| Compound | Symmetry | Case | Functional | Remark | Result |
|---|---|---|---|---|---|
| Al2O3–HfO2–Ta2O5 glass (61.5 mol% Al2O3, 29.1 mol% HfO2, 9.4 mol% Ta2O5) | - | - | ML-r2SCAN with HSE06's shift | a learned potential made the glass; this method failed a lab check | predicted optical band gap Eg from the Tauc plot 5.22 eV |
| Hf | P63/mmc | dilute Mg solute | ML-r²SCAN | - | ΔH_sol (elemental solute reference) 0.38 eV |
| CsNa17Nb18O36 | Pm | - | ML-r²SCAN | - | predicted bandgap 0.47 eV |
| Ba24Zr5RuO36 | P-3 | (11-20) facet | ML-r²SCAN | - | ionization energy 2.04 eV |